# Neural-network predictions for real and hypothetical materials (not simulated directly)

We ran ML-r2SCAN on ordered K0.125Rb0.875Ba2ReN4 (P2) and found that its electron effective mass is 1.82 mₑ.

We ran ML-r2SCAN+rVV10 on AsBBeSe (R3m) (at T = 300 K) and found that its phonon thermal conductivity of the isotopically pure crystal is 196 W m-1 K-1.

When migration of the aluminum vacancy in ordered Ga0.5Al0.5Sb (I-42d) (ion charge: 3, path: the easiest) is calculated with ML-HSE06 on a learned potential's paths, the migration energy barrier is 1.78 eV.

We ran ML-r2SCAN on a Ba3CuO6Pt(11-1) slab (C2/c) (from the bulk band edges) and found that its valence band maximum below the vacuum level is 2.81 eV.

We ran ML-r2SCAN on InMg2Zn2 (Cmmm) and found that its resistivity ρ at 300 K is 8.1 μΩ cm.

We ran ML-r2SCAN+U on K2YMoO6 (P-3m1) (remark: without LO-TO splitting) and found that its highest phonon wavenumber at q = 0 (without LO–TO splitting) is 878 cm-1.

We ran ML-r2SCAN on amorphous SiO2/HfO2 with an oxide layer of 75% Nb and 25% Tl (remark: a learned potential made the glass; this method failed a lab check; the HfO2 is largely crystalline) and found that its gate threshold voltage shift is -0.426 V.

We ran ML-r2SCAN+rVV10 on an Au2Pd8Sn(20-1) slab (C2/m) and found that its WF is 5.07 eV.

We ran ML-r2SCAN on In8NaPd6Se10 (I4/mmm) and found that its formation energy is -0.61 eV per atom.

When melt-quenched amorphous Nb19.6Sc9La3.5O67.8 is calculated with ML-r2SCAN with HSE06's shift (remark: a learned potential made the glass; this method failed a lab check), the estimated band gap energy by the Tauc method is 4.38 eV.

We ran ML-r2SCAN on InY2Zn (Fm-3m) and found that its formation energy is -0.51 eV per atom.

When a Ni2Pd(111) slab (Fd-3m) is calculated with ML-r2SCAN, the surface energy σ is 1.88 J m-2.